Estimates, from a fitted model

Columns: ML-estimated band gap [eV]; ML-estimated average volume per atom [Å³/atom]; ML-estimated thermal conductivity κ [W/(m K)]; ML-estimated modulus of compression [GPa]
Pr₄Zn₉Cd₃O₁₈ | 2.84, 13.07, 2.97, 130
K₃GdZn₆N₃Cl₉ | 3.83, 22.9, 1.04, 30
Ho(InSe2)3 | 1.15, 26.2, 0.70, 46
SrNdClO₂ | 4.94, 19.23, 2.29, 78
B₃In₄S₁₀ | 2.54, 20.3, 2.04, 40
AgCd₂AlS₄ | 2.56, 22.9, 1.16, 63
CeDy₅ZnO₁₀ | 3.83, 14.27, 2.42, 150
Hg0.2Cd0.8BrCl | 4.02, 28.0, 0.62, 20
CdCuBiSe₃ | 0.82, 24.8, 0.63, 44
Hg₀.₄₈Cd₀.₅₂Te | 0.40, 33.8, 1.24, 39
Cs₂VAgSe₄ | 1.41, 33.6, 0.56, 17
Ho1.92La0.08Ru2O7 | 0.61, 11.86, 3.32, 200
BaSb₂O₃F₂ | 3.82, 17.48, 1.56, 38
Tl3SbSe3 | 1.26, 29.5, 0.318, 19
CsAu₀.₉Pb₀.₁Cl₃ | 1.68, 31.1, 0.60, 16
LiCr1.3Mn0.7O4 | 1.39, 9.69, 3.75, 130
Ba₆La₃H₁₉ | 2.55, 16.52, 12.4, 40
Li₁₄P₂Ti₀.₄₈N₅.₅₂O₃ | 3.83, 9.36, 3.51, 70
Ag3SN0.75P0.25O3 (P213) | 2.25, 14.91, 0.61, 51
Mn4O32Rb3Ta9 | 2.38, 13.31, 2.51, 130
TbSeP | 1.09, 21.4, 2.35, 90
Hf₀.₁₉Ti₀.₈₁Se₂ | 0.09, 22.2, 2.64, 40
Cu1.782Ag0.018S | 2.19, 15.43, 1.45, 80
KTaS₂O₇ | 4.44, 14.80, 2.10, 27
Na2AuCl4 | 1.99, 25.1, 0.90, 17
Ba₀.₈Sr₀.₂N₆ | 4.61, 15.72, 2.26, 38
Ga₁.₉₇Sn₀.₀₃O₃ (Pna2₁, orthorhombic) | 4.96, 10.53, 4.86, 180
Fe₄Er₀.₂Nb₁.₈O₉ | 1.75, 11.15, 2.41, 150
Na₃P₀.₅Sb₀.₅ | 1.16, 26.4, 1.50, 24
Rb₂ZrBr₆ | 3.41, 34.1, 0.58, 13
Ge₀.₁Ti₀.₉Se₂ | 0.13, 21.9, 2.10, 39
I₃Rb | 1.69, 45.6, 0.457, 6.3